Rough figures, taken from calculations and perturbed at random.

For a system consisting of a Mo_In-Zr_In pair in bixbyite indium sesquioxide (Ia-3, no. 206), the approximate HSE (+4/+3) level's depth below the conduction band minimum is about 0.49 eV.
Checked the approximate HSE (0/-1) level's depth below the conduction band minimum for a N_S-V_Mo pair in molybdenite (molybdenum(IV) sulfide) (P6_3/mmc, no. 194) (remark: N_S–v_Mo(-1) can rearrange into a lower defect; N_S–v_Mo can rearrange into a lower defect) and got 1.27 eV.
Density functional theory with approximate HSE puts the (0/-1) level's depth below the conduction band minimum for P on Ge's site next to a vacancy of Si in zinc-blende SiGe (F-43m, an ordered alloy) at about 0.8 eV.
If you need the (-1/-2) level's depth below the conduction band minimum for a S_N-S_N pair in wurtzite aluminum nitride (P6_3mc, no. 186) (remark: at or just beyond a band edge in HSE06), approximate HSE gives about -0.1 eV.
The approximate HSE value of the (0/-1) level's depth below the conduction band minimum for a Mg_Ti-Y_Ti pair in anatase titania (remark: the host may rearrange around Mg_Ti–Y_Ti(0)) is about 2.2 eV.
